Estimated by a model fitted to DFT

Hf0.5Zr0.5O2 in hafnia's polar orthorhombic form, with Hf and Zr in alternate (001) planes, Sc atom occupying a Hf site beside La in place of one Zr atom | ML-estimated HSE06 (remark: shallow levels aren't counted) | thermodynamic charge transition level (0/-2) from the valence band: 1.26 eV
wurtzite GaN, single Zr atom replacing Ga and substitutional C on the N site side by side | ML-estimated HSE06 (remark: shallow levels aren't counted) | transition level above valence band (+1/0): 0.34 eV
monoclinic ZrO2, Sn on Zr's site next to interstitial H | ML-predicted HSE06 (remark: shallow levels aren't counted) | E(-1/-3) − E_VBM: 4.51 eV
α-Al2O3, complex of the Na interstitial and Be at an interstitial site at nearest-neighbour separation | ML-predicted HSE06 (remark: shallow levels aren't counted) | transition level for +3/+1 relative to the VBM: 5.34 eV